Estimated by a model fitted to DFT

PrMg2(111) (Fd-3m) covered by TaTe2(20-1) (C2/m) / estimated r²SCAN+rVV10 / work of separation: 1.61 J m⁻²
MoO2(100) (P42/mnm) covered by YPt2(110) (Fd-3m) / estimated r²SCAN+rVV10 / work of separation: 2.6 J m⁻²
CrO2(101) (P42/mnm) covered by Nb3Sn(100) (Pm-3n) / estimated r²SCAN+rVV10 / work of separation: 3.93 J m⁻²
Sr-terminated SrVO3(001)–Ca(111) interface / estimated r²SCAN+rVV10 (remark: this method has passed no lab check, and failed one on pairs that react) / work of separation: 0.77 J m⁻²
Zr2Si(101) (I4/mcm) covered by Tb(10-11) (P63/mmc) / estimated r²SCAN+rVV10 / work of separation: 2.63 J m⁻²
HgCdO2(010) (C2/m) covered by TiB(001) (Pnma) / estimated r²SCAN+rVV10 (remark: this method failed a lab check: work of separation) / work of separation: 4.44 J m⁻²
CuGaO2(01-12) (R-3m) covered by SrN6(001) (Fddd) / estimated r²SCAN+rVV10 / work of separation: 0.76 J m⁻²
Pb(111) (Fm-3m) covered by TmTl(111) (Pm-3m) / estimated r²SCAN+rVV10 / work of separation: 1.56 J m⁻²
Pm-3m Cu3Au(111) on Pm-3m LuMg(100) / estimated r²SCAN+rVV10 / work of separation: 3.28 J m⁻²
Sr2PdO3(001) (Immm) covered by Ta2N(0001) (P-31m) / estimated r²SCAN+rVV10 (remark: this method failed a lab check: work of separation) / work of separation: 2.09 J m⁻²
ZnSb2O6(100) (P42/mnm) covered by Mg2Si(110) (Fm-3m) / estimated r²SCAN+rVV10 / work of separation: 2.85 J m⁻²
Pm-3m YbHg(110) on R-3m TlBiS2(01-12) / estimated r²SCAN+rVV10 (remark: this method failed a lab check: work of separation) / work of separation: 1.35 J m⁻²
LiAlGe(110) (F-43m) covered by ScNi2(110) (Fd-3m) / estimated r²SCAN+rVV10 (remark: this method failed a lab check: work of separation) / work of separation: 3 J m⁻²
Fm-3m Rh(111) on Pbcn W2C(101) / estimated r²SCAN+rVV10 / work of separation: 4.94 J m⁻²
AlB2(0001) (P6/mmm) covered by Ti3AlC(111) (Pm-3m) / estimated r²SCAN+rVV10 / work of separation: 6.03 J m⁻²
Ba2NF(01-12) (R-3m) covered by TaS2(0001) (P63/mmc) / estimated r²SCAN+rVV10 (remark: this method failed a lab check: work of separation) / work of separation: 1.01 J m⁻²